Properties predicted by machine learning for possibly hypothetical materials

[ML-r²SCAN] Na₃Ac₆AlIn₂S₁₈ (P1̄) (remark: without LO-TO splitting): ω_max(Γ) = 480 cm⁻¹
[ML-r²SCAN+U] Mo₂BaCdO₄ (C2/m) (remark: without LO-TO splitting): ω_max(Γ) = 623 cm⁻¹
[ML-r²SCAN+rVV10] NaLi5S3 (Imm2) (remark: without LO-TO splitting): ω_max(Γ) = 475 cm⁻¹
[ML-r²SCAN] Ca₄La₂Y₄HgO₁₄ (P2₁) (remark: without LO-TO splitting): ω_max(Γ) = 597 cm⁻¹
[ML-r²SCAN+U] LiMnO(AsO₄) (C2) (remark: without LO-TO splitting): ω_max(Γ) = 884 cm⁻¹
[ML-r²SCAN] MgPtF₆ (P3̄1c) (remark: without LO-TO splitting): ω_max(Γ) = 646 cm⁻¹
[ML-r²SCAN] La(IO₃)₃ (P6₃) (remark: without LO-TO splitting): ω_max(Γ) = 828 cm⁻¹
[ML-r²SCAN] TiAl3Ga2Cu3Sb6 (Pmmm) (remark: without LO-TO splitting): ω_max(Γ) = 302 cm⁻¹